Compound & Method & Remark & E-modulus [GPa] \\
\hline
magnesium silicon oxynitride glass (Mg0.5Si0.5O1.327N0.115) & ML-r2SCAN+rVV10 & a learned potential made the glass & 107 \\